Estimates for ideal, clean interfaces

Formula & Method & Ideal work of separation (W_sep) [J/m^2] \\
\hline
orthorhombic CaTiO₃(001)/cubic K₂S(110) interface & ML-r²SCAN+rVV10 & 0.82 \\